Values estimated by a neural network for materials that may not exist (not calculations):

According to ML-HSE06+SOC, a GaSb/In₀.₂₅Al₀.₇₅As₀.₁₈₇₅Sb₀.₈₁₂₅ heterostructure (substrate: InAs₀.₅₆₂₅P₀.₄₃₇₅(110)) (remark: this method failed a lab check) has a ΔE_v (GaSb relative to In₀.₂₅Al₀.₇₅As₀.₁₈₇₅Sb₀.₈₁₂₅) of 0.38 eV.
According to ML-HSE06+SOC, an InAlP (68.75% In)/GaSb heterostructure (substrate: MgS₀.₃₁₂₅Te₀.₆₈₇₅(110)) (remark: this method failed a lab check) has a ΔE_v (In₀.₆₈₇₅Al₀.₃₁₂₅P relative to GaSb) of -0.94 eV.
At the ML-HSE06+SOC level, an In₀.₈₇₅Al₀.₁₂₅As₀.₅P₀.₅/GaAsSb (43.75% Sb) heterostructure (substrate: In₀.₇₅Al₀.₂₅As(001)) (remark: this method failed a lab check) shows a ΔE_v (In₀.₈₇₅Al₀.₁₂₅As₀.₅P₀.₅ relative to GaAs₀.₅₆₂₅Sb₀.₄₃₇₅) of -0.63 eV.
According to ML-HSE06+SOC, a SiSn (9.375% Sn)/AlGaAs (6.25% Al) heterostructure (substrate: Si(001)) (remark: this method failed a lab check) has a ΔE_v (Si₀.₉₀₆₂₅Sn₀.₀₉₃₇₅ relative to Al₀.₀₆₂₅Ga₀.₉₃₇₅As) of -0.06 eV.
According to ML-HSE06+SOC, a GaAsSb (62.5% Sb)/Al₀.₃₁₂₅Ga₀.₆₈₇₅As₀.₆₈₇₅P₀.₃₁₂₅ heterostructure (substrate: InP(001)) (remark: this method failed a lab check) has a ΔE_v (GaAs₀.₃₇₅Sb₀.₆₂₅ relative to Al₀.₃₁₂₅Ga₀.₆₈₇₅As₀.₆₈₇₅P₀.₃₁₂₅) of 0.58 eV.
At the ML-HSE06+SOC level, an AlGaAs (37.5% Al)/AlAs heterostructure (substrate: In₀.₈₇₅Ga₀.₁₂₅P(001)) (remark: this method failed a lab check) shows a ΔE_v (Al₀.₃₇₅Ga₀.₆₂₅As relative to AlAs) of 0.37 eV.
According to ML-HSE06+SOC, InAs0.875Sb0.125/Zn0.9375Cd0.0625Te on GaSb(001) (remark: this method failed a lab check) has a ΔE_v (InAs₀.₈₇₅Sb₀.₁₂₅ relative to Zn₀.₉₃₇₅Cd₀.₀₆₂₅Te) of 0.22 eV.
According to ML-HSE06+SOC, an In₀.₆₂₅Al₀.₁₈₇₅Ga₀.₁₈₇₅P/In₀.₅Ga₀.₅As₀.₉₃₇₅P₀.₀₆₂₅ heterostructure (substrate: GaP(110)) (remark: this method failed a lab check) has a ΔE_v (In₀.₆₂₅Al₀.₁₈₇₅Ga₀.₁₈₇₅P relative to In₀.₅Ga₀.₅As₀.₉₃₇₅P₀.₀₆₂₅) of -0.70 eV.
According to ML-HSE06+SOC, an InPSb (25% Sb)/CdSSe (37.5% Se) heterostructure (substrate: AlAs₀.₂₅Sb₀.₇₅(001)) (remark: this method failed a lab check) has a ΔE_v (InP₀.₇₅Sb₀.₂₅ relative to CdS₀.₆₂₅Se₀.₃₇₅) of 1.08 eV.
According to ML-HSE06+SOC, In0.9375Ga0.0625As/AlAs0.125Sb0.875 on GaAs0.125Sb0.875(110) (remark: this method failed a lab check) has a ΔE_v (In₀.₉₃₇₅Ga₀.₀₆₂₅As relative to AlAs₀.₁₂₅Sb₀.₈₇₅) of -0.20 eV.
According to ML-HSE06+SOC, a Zn₀.₄₃₇₅Cd₀.₁₂₅Mg₀.₄₃₇₅S₀.₆₈₇₅Te₀.₃₁₂₅/Cd₀.₃₁₂₅Mg₀.₆₈₇₅S₀.₁₂₅Se₀.₈₇₅ heterostructure (substrate: InP(001)) (remark: this method failed a lab check) has a ΔE_v (Zn₀.₄₃₇₅Cd₀.₁₂₅Mg₀.₄₃₇₅S₀.₆₈₇₅Te₀.₃₁₂₅ relative to Cd₀.₃₁₂₅Mg₀.₆₈₇₅S₀.₁₂₅Se₀.₈₇₅) of 0.71 eV.
According to ML-HSE06+SOC, an In₀.₁₈₇₅Ga₀.₈₁₂₅As₀.₅Sb₀.₅/InAlAs (6.25% In) heterostructure (substrate: GaAs(001)) (remark: this method failed a lab check) has a ΔE_v (In₀.₁₈₇₅Ga₀.₈₁₂₅As₀.₅Sb₀.₅ relative to In₀.₀₆₂₅Al₀.₉₃₇₅As) of 1.25 eV.
According to ML-HSE06+SOC, a GaAsP (25% P)/InAlAs (6.25% In) heterostructure (substrate: GaP(001)) (remark: this method failed a lab check) has a ΔE_v (GaAs₀.₇₅P₀.₂₅ relative to In₀.₀₆₂₅Al₀.₉₃₇₅As) of 0.38 eV.
At the ML-HSE06+SOC level, an AlAsP (50% P)/In₀.₃₁₂₅Ga₀.₆₈₇₅As₀.₁₂₅P₀.₈₇₅ heterostructure (substrate: In₀.₁₈₇₅Al₀.₂₅Ga₀.₅₆₂₅As₀.₄₃₇₅P₀.₅₆₂₅(001)) (remark: this method failed a lab check) shows a ΔE_v (AlAs₀.₅P₀.₅ relative to In₀.₃₁₂₅Ga₀.₆₈₇₅As₀.₁₂₅P₀.₈₇₅) of -0.37 eV.
According to ML-HSE06+SOC, an AlAsP (31.25% P)/AlAsSb (18.75% Sb) heterostructure (substrate: In₀.₄₃₇₅Ga₀.₅₆₂₅P(001)) (remark: this method failed a lab check) has a ΔE_v (AlAs₀.₆₈₇₅P₀.₃₁₂₅ relative to AlAs₀.₈₁₂₅Sb₀.₁₈₇₅) of -0.55 eV.
At the ML-HSE06+SOC level, In0.4375Al0.0625Ga0.5As/Hg0.5Zn0.5S0.3125Se0.6875 on GaP0.375Sb0.625(001) (remark: this method failed a lab check) shows a ΔE_v (In₀.₄₃₇₅Al₀.₀₆₂₅Ga₀.₅As relative to Hg₀.₅Zn₀.₅S₀.₃₁₂₅Se₀.₆₈₇₅) of 0.55 eV.